Surrogate-model predictions

β-Si3N4, complex of C occupying one Si site and one In atom in place of a host Si atom at nearest-neighbour separation | ML-predicted HSE06 | binding energy for E_F pinned at the conduction band's bottom -1.06 eV
beta-Ga2O3 (C2/m), Al on Ga's site next to interstitial F | ML-estimated HSE06 (remark: shallow levels aren't counted) | transition level for 0/-1 relative to the VBM 1.37 eV
InGaAs2, Ag_i in charge state +2, ordered zinc-blende | ML-r2SCAN | kinetic barrier to long-range diffusion 0.47 eV
monoclinic HfO2 (P21/c), Fe on the Hf site paired with Si on the Hf site | estimated HSE06 | reaction energy gain for Fe_Hf(+1) + Si_Hf(+1) + h⁺ → Fe_Hf–Si_Hf(+3) 0.13 eV
wurtzite GaN (P63mc), one Li atom in place of a host Ga atom adjacent to the La-on-Ga substitution | surrogate HSE06 (remark: shallow levels aren't counted) | ε(0/-1) above the valence band maximum 0.9 eV
BN (F-43m), C on B's site next to interstitial vanadium (V, which isn't a vacancy) | surrogate hybrid DFT (HSE06) | association energy (C_B (q = -1) + vanadium_i (q = 0) -> (C_B–vanadium_i) (q = -1), energy cost of separating the pair) 3.18 eV
monoclinic ZrO2 (P21/c), Cl-on-O substitution immediately neighbouring substitutional Hf on the Zr site | estimated HSE06 (remark: shallow levels aren't counted) | ε(+1/0) above the valence band maximum 4.77 eV
ZnSe (F-43m), As migration by the vacancy mechanism, zinc-blende, on Se's site, paired with a vacancy of Se, charge -1 | estimated r2SCAN | hopping barrier for long-range diffusion 2.29 eV
4H-SiC (P63mc), aluminum substituting for silicon paired with chlorine on the carbon site | ML-predicted HSE06 (remark: shallow levels aren't counted) | E(0/-1) − E_VBM 2.94 eV
rhombohedral LaAlO3, N_O-Be_i pair | surrogate HSE06 | binding energy (positive if they attract) (Fermi level at mid-gap) 1.2 eV
diamond cubic Si (Fd-3m), In on the Si site next to Sc in place of one Si atom | ML-estimated HSE06 | binding energy (positive if they attract) (In_Si(0) + Sc_Si(+1) → In_Si–Sc_Si(+1)) 1.47 eV
2H-WS2 (P63/mmc), magnesium on the tungsten site next to substitutional oxygen on the sulfur sublattice | ML-predicted HSE06 (remark: shallow levels aren't counted) | ε(-2/-3) above the valence band maximum 1.14 eV